Crystal & Symmetry & Theory & Result \\
\hline
Ba2PdPtGa6 & Fm-3m, no. 225 & ML-r²SCAN & interband ε2 (1.25 eV) 29 \\
Rb6O2Te & P31m, no. 157 & ML-r2SCAN+SOC & r2SCAN gap with the coupling 1.5 eV \\
CaBeSi2As4 & I-4, no. 82 & ML-r²SCAN & hole polaron mass 0.34 m_e \\
ScMg2Al2 & I4/mmm, no. 139 & ML-r²SCAN & interband ε2 (1.25 eV) 37 \\
CaHfSe3 & Pnma & ML-r²SCAN & elastic constant (C44) 33 GPa \\
LaCu4Si3 & P4/mmm, no. 123 & ML-r²SCAN & least unscreened plasma energy over polarisations 5.2 eV \\
Tc4Ni3C4N2 & C2/m, no. 12 & ML-r2SCAN+rVV10 & lead of parallel spins over the best other order -10 meV per magnetic atom \\
InRuSe & P4/nmm, no. 129 & ML-r²SCAN & lead of parallel spins over the best other order 0 meV per magnetic atom \\